## BeBa2O3 (C2/c), vacancy-mediated Be self-diffusion, ion charge: 2, path: the easiest
ML-r²SCAN on a learned potential's paths results
diffusion barrier: 2.55 eV

## Fm-3m Au(111) on Pnma CaSnO3(001)
ML-r²SCAN+rVV10 results
remark: this method failed a lab check
work of separation: 0.97 J m-2

## ZrTi4Pb5O15 (Cmc2_1)
ML-DFT-r2SCAN results
bulk modulus B: 80 GPa

## TcRb3H8 (I-42m)
ML-DFT-HSE06 results
ε_inf: 2.91

## a-Hf35.7Zn2.7O36.3N25.2
ML-r²SCAN+rVV10 results
remark: a learned potential made the glass
modulus of elasticity in tension: 161 GPa

## Cr3Si/H-terminated diamond(001) stack
ML-r²SCAN with HSE06 band edges results
remark: this method failed a lab check
electron injection barrier: 4.91 eV

## C16H14O6Zn (P2_1)
ML-DFT-HSE06 results
ε_inf: 2.85

## PdAs2/4H-SiC(000-1) stack
ML-DFT-r2SCAN results
interfacial energy per unit area (γ_int): 1.69 J m-2

## Ga7InLa8O24(101) slab (I-4)
ML-DFT-r2SCAN results
surface energy σ: 1.34 J m-2

## Li2CsPSe4 (I-42m)
ML-r²SCAN+rVV10 results
electron effective mass m*: 0.58 m_e

## In2Pd3Sc (P4/mmm)
ML-DFT-r2SCAN results
rigidity modulus: 38.2 GPa

## Pb2BaO5 (Cmc2_1)
ML-r²SCAN and r²SCAN+rVV10 results
ε_inf: 5.36

## Au3AgSr3 (P-3m1)
ML-DFT-r2SCAN results
formation energy: -0.67 eV/atom

## MoZnK2O4 (Pna2_1)
ML-DFT-r2SCAN results
mh: 6.6 m_e

## Nb3Sc6C8 (P-1)
ML-DFT-PBEsol results
resistivity ρ at 300 K: 52 μΩ-cm

## Pt3NaO6 (Cmmm)
ML-DFT-HSE06 results
estimated energy gap: 0.12 eV